# Predictions of a model fitted to DFT for known or invented materials

hexagonal SmMgGa [P-62m, No. 189]; ML-DFT-r2SCAN; states at the Fermi level 0.104 per eV per atom
tetragonal ThCo9Si2 [I4_1/amd, No. 141]; ML-DFT-r2SCAN; states at the Fermi level 0.75 per eV per atom
δ-chromium; ML-DFT-r2SCAN; states at the Fermi level 0.442 per eV per atom
triclinic Ni2PdS4 [P-1, No. 2]; ML-DFT-r2SCAN; states at the Fermi level 0.476 per eV per atom
Ca3Ac3Mg3Ga2Si7 [C2/m]; ML-DFT-r2SCAN; states at the Fermi level 0.318 per eV per atom
orthorhombic Mg6Pt2Mo [Immm, No. 71]; ML-DFT-r2SCAN; states at the Fermi level 0.428 per eV per atom
YNiPdIn2 [I-4m2]; ML-DFT-r2SCAN; states at the Fermi level 0.644 per eV per atom
Ti5NbCo6 [Immm]; ML-DFT-r2SCAN; states at the Fermi level 0.600 per eV per atom
cubic Y7Zr [Fm-3m, No. 225]; ML-DFT-r2SCAN; states at the Fermi level 1.28 per eV per atom
monoclinic Be4Re2IrRh [P2, No. 3]; ML-DFT-r2SCAN; states at the Fermi level 0.493 per eV per atom
trigonal Sr3Ca3Cu4Au8 [P-3, No. 147]; ML-DFT-r2SCAN; states at the Fermi level 0.333 per eV per atom
tetragonal BaRhPdSn2 [I-4m2, No. 119]; ML-DFT-r2SCAN; states at the Fermi level 0.673 per eV per atom